Surrogate-model predictions

cubic Co$_{2}$FeAl(111) with a hexagonal Sm(0001) overlayer; ML-estimated r2SCAN+rVV10; W$_{sep}$ 3.77 J/m²
Pm-3m YMg(100) on Fm-3m Ni(111); ML-estimated r2SCAN+rVV10; W$_{sep}$ 3.68 J/m²